README: all listed values are machine-learned estimates of what the stated method would give and should not be cited as calculations or measurements. Some random noise has been added.

The ML-r2SCAN prediction for the dopant segregation energy of substitutional Te where ZrCr2 meets Si(001) (remark: an idealized interface) is -1.5 eV.
The ML-r2SCAN result for the bulk-to-interface transfer energy (dopant energy at the best interface site minus that in the semiconductor) of PdTe (relaxed from COD 1538227) on SiGe(001) with interstitial Cu at the interface (remark: an idealized interface) is -1.29 eV.
In the ML-r2SCAN description of an interface between Sc3In and Si(110) containing interstitial F (remark: an idealized interface), the interfacial segregation energy is about -2.6 eV.
ML-r2SCAN puts the interfacial dopant segregation energy for the Zr_i defect at the boundary between Si(110) and a film of ZrGa (relaxed from COD 1522708) (remark: an idealized interface) at -1.81 eV.
Estimated interfacial dopant segregation energy for an interstitial Zn atom at the plane of contact between MnSi and SiGe(001) (remark: an idealized interface) (ML-r2SCAN): about -1.6 eV.
With exchange and correlation described by ML-r2SCAN, the solute segregation energy (energy with the dopant at its preferred interface site less that with it in the semiconductor) for the Zn-on-Si substitution located at the Si(110)/Cu3Se2 boundary (remark: an idealized interface) is -1.3 eV.
Going by ML-r2SCAN, the bulk-to-interface segregation energy for an extra C atom between lattice sites sitting between the Gd3Si5 (AlB2 type with ordered vacancies) film and the Ge(111) surface (remark: an idealized interface) should be -3.2 eV.
The ML-r2SCAN result for the segregation energy (minimum dopant energy over interface sites minus its energy within the semiconductor) of a single Zn interstitial at the PtGe/Si(111) interface (remark: an idealized interface) is -1.95 eV.
The entry for the V2B3 (relaxed from COD 1510956)/Si(001) interface with an interstitial S atom (remark: an idealized interface) records the ML-r2SCAN energy of segregation (dopant at the optimal interface site minus dopant in the semiconductor) as about -2.6 eV.
Density functional theory with ML-r2SCAN puts the interfacial segregation energy (energy at the preferred interface site, taking the semiconductor interior as zero) for interstitial Na sitting between the amorphous ScTaO4 film and the SiGe(001) surface (remark: an idealized interface; a learned potential made the glass) at about -3.1 eV.
In the ML-r2SCAN description of the Mo3Ge (A15)/Si(001) heterointerface hosting one B atom in an interstitial position (remark: an idealized interface), the bulk-to-interface segregation energy is about -3.85 eV.
